Estimated by a model fitted to DFT

| formula | symmetry | case | functional | result |
|---|---|---|---|---|
| Al2O3 | - | interstitial N atoms [+3], θ-phase | estimated HSE06 | kinetic barrier to long-range diffusion 1.3 eV |
| In2O3 | Ia-3 | 0 state of C_O with a neighbouring V_O, bixbyite | estimated r2SCAN | migration energy 1.94 eV |
| TiSi2 | Fddd | As migration by the vacancy mechanism, C54, on Ti's site, paired with a vacancy of Ti | estimated r2SCAN | migration enthalpy 3.74 eV |
| SiC | F-43m | As migration by the vacancy mechanism, 3C, on Si's site, paired with a vacancy of Si, charge -2 | ML-predicted r2SCAN | migration barrier 3.34 eV |
| BN | - | +1 state of interstitial Co atoms, hexagonal | estimated r2SCAN | migration enthalpy 0.26 eV |
| GeO2 | P42/mnm | Ga_i in charge state +3, rutile | ML-r2SCAN | migration barrier 0.27 eV |
| YOF | R-3m | Na migration by the interstitial mechanism, rhombohedral, charge +1 | ML-estimated r2SCAN | rate-limiting migration barrier 1.93 eV |
| ZrO2 | - | Fe interstitial in charge state 0, tetragonal | ML-r2SCAN | migration enthalpy 1.49 eV |
| GaAs | F-43m | migration of interstitial lutetium, zinc-blende, charge +3 | ML-predicted r2SCAN | activation energy for migration 1.71 eV |
| Si | Fd-3m | Mg_int [0], diamond-cubic | ML-predicted r2SCAN | diffusion barrier 1.25 eV |
| Sc2O3 | Ia-3 | N migration by the interstitial mechanism, bixbyite, charge -1 | ML-estimated r2SCAN | rate-limiting migration barrier 1.48 eV |
| Si2N2O | Cmc21 | Ga interstitial carrying total charge 0, orthorhombic | ML-HSE06 | kinetic barrier to long-range diffusion 0.67 eV |